Machine-learning estimates, not calculations

estimated HSE06 predicts that the Kᵢ–Liᵢ center in diamond cubic Si has a binding energy (positive if they attract) (K_i(+1) + Li_i(+1) → K_i–Li_i(+2)) of -0.27 eV.